Machine-learning estimates, not calculations

We ran ML-estimated r²SCAN+rVV10 on monoclinic Nb6C5(11-1) deposited on hexagonal Na3Sb(0001) (remark: this method failed a lab check: work of separation) and found that its work of separation is 1.2 J/m².

We ran ML-estimated r²SCAN+rVV10 on γ′-Cu3Al(021) deposited on orthorhombic CsO(011) (remark: this method failed a lab check: work of separation) and found that its work of separation is 0.5 J/m².

We ran ML-estimated r²SCAN+rVV10 on cubic ScAl3(100) deposited on tetragonal Ba2SnO4(001) (remark: this method failed a lab check: work of separation) and found that its work of separation is 1.5 J/m².

When 4H SiC(10-10) deposited on triclinic Ca2V2O7(001) is calculated with ML-estimated r²SCAN+rVV10, the work of separation is 2.2 J/m².

When fcc Au(110) deposited on tetragonal BaTe3(101) is calculated with ML-estimated r²SCAN+rVV10 (remark: this method failed a lab check: work of separation), the work of separation is 1.2 J/m².

When tetragonal HfSiS(001) deposited on AuCu3-type TmIn3(100) is calculated with ML-estimated r²SCAN+rVV10, the work of separation is 1 J/m².

When fluorite-type HgF2(110) deposited on tetragonal ZnF2(100) is calculated with ML-estimated r²SCAN+rVV10, the work of separation is 0.6 J/m².

When K(110) deposited on rock salt-type LiF(001) is calculated with ML-estimated r²SCAN+rVV10 (remark: this method failed a lab check: a work of adhesion's change between two substrates), the work of separation is 0.2 J/m².

We ran ML-estimated r²SCAN+rVV10 on Ti(0001) on PbWO4(001) (scheelite structure) (remark: this method failed a lab check: a work of adhesion's change between two substrates) and found that its work of separation is 3.1 J/m².

When monoclinic Ni3Sn4(100) deposited on hexagonal LaZn5(11-21) is calculated with ML-estimated r²SCAN+rVV10, the work of separation is 2.5 J/m².

When Pm-3m VTc(111) on R-3m TlSbTe2(0001) is calculated with ML-estimated r²SCAN+rVV10 (remark: this method failed a lab check: work of separation), the work of separation is 1.6 J/m².

When P42/mnm RuO2(100) on Fm-3m Xe(100) is calculated with ML-estimated r²SCAN+rVV10 (remark: this method failed a lab check: work of separation), the work of separation is 0.2 J/m².

When Sc(0001) on ZrC(001) (rock salt structure) is calculated with ML-estimated r²SCAN+rVV10 (remark: this method has passed no lab check, and failed one on pairs that react), the work of separation is 2.9 J/m².

When tetragonal Ni2B(211) deposited on monoclinic Ni3Sn4(100) is calculated with ML-estimated r²SCAN+rVV10, the work of separation is 3.1 J/m².

When B2 ErMg(100) deposited on monoclinic TaSb2(10-1) is calculated with ML-estimated r²SCAN+rVV10, the work of separation is 2.5 J/m².

When hexagonal Ru(0001) deposited on rhombohedral ZnCO3(10-14) is calculated with ML-estimated r²SCAN+rVV10 (remark: this method failed a lab check: work of separation), the work of separation is 0.8 J/m².

When TiN(001) deposited on wolframite-type ZnWO4(010) is calculated with ML-estimated r²SCAN+rVV10 (remark: this method failed a lab check: a work of adhesion's change between two substrates), the work of separation is 0.9 J/m².

We ran ML-estimated r²SCAN+rVV10 on P4/nmm BaHCl(001) on Pm-3m K3OI(110) and found that its work of separation is 0.1 J/m².

We ran ML-estimated r²SCAN+rVV10 on rutile IrO2(110) deposited on tetragonal PdHg(101) and found that its work of separation is 1.6 J/m².

We ran ML-estimated r²SCAN+rVV10 on P4/mmm BaNb4O6(001) on Fd-3m Ca2Nb2O7(110) (remark: this method failed a lab check: work of separation) and found that its work of separation is 1.1 J/m².

When δ-NbN(100) deposited on tetragonal Zr2Ni(110) is calculated with ML-estimated r²SCAN+rVV10, the work of separation is 3.2 J/m².

We ran ML-estimated r²SCAN+rVV10 on Re(0001) deposited on C40-type TaSi2(0001) (remark: this method has passed no lab check, and failed one on pairs that react) and found that its work of separation is 4.7 J/m².

We ran ML-estimated r²SCAN+rVV10 on hexagonal MgB2(0001) deposited on orthorhombic GeF2(101) (remark: this method failed a lab check: work of separation) and found that its work of separation is 0.5 J/m².

When Rh(111) deposited on molybdenum disilicide-type MoSi2(101) is calculated with ML-estimated r²SCAN+rVV10 (remark: this method has passed no lab check, and failed one on pairs that react), the work of separation is 4.7 J/m².